# Properties predicted by machine learning for real and hypothetical materials

[ML-r2SCAN with HSE06's shift] amorphous indium-selenium-sulfur (26 at.% In, 33 at.% Se and 41 at.% S) (remark: a learned potential made the glass; this method failed a lab check): estimated optical band gap Eg from the Tauc plot = 1.54 eV
[ML-r2SCAN with HSE06's shift] amorphous yttrium-silicon-antimony-selenium (25 at.% Y, 34 at.% Si, 24 at.% Sb and 17 at.% Se) (remark: a learned potential made the glass; this method failed a lab check): estimated optical band gap Eg from the Tauc plot = 1.37 eV